the MoSi2(110)–1L Bi2Se3 interface was studied in ML-r2SCAN+rVV10, where its rigid work of separation equals 1.2 J m-2. Within ML-r2SCAN+rVV10, monolayer WSi2N4 on Pd(100) is found to have a rigid work of separation of 0.7 J m-2. Within ML-r2SCAN+rVV10, the Pd(110)–1L GeS interface is found to have a rigid work of separation of 3.5 J m-2. the AuIn2(111)–1L SnSe2 interface was studied in ML-r2SCAN+rVV10, where its rigid work of separation equals 0.8 J m-2. monolayer HfSe2 on ZrSiS was studied in ML-r2SCAN+rVV10, where its rigid work of separation equals 0.3 J m-2. the NiTe2–1L α-In2Se3 (tetrahedral In down) interface was studied in ML-r2SCAN+rVV10, where its rigid work of separation equals 0.3 J m-2. the AuAl2(111)–1L phosphorene interface was studied in ML-r2SCAN+rVV10, where its rigid work of separation equals 1.0 J m-2. Within ML-r2SCAN+rVV10, monolayer WSSe (Se side down) on Ir(100) is found to have a rigid work of separation of 1.4 J m-2.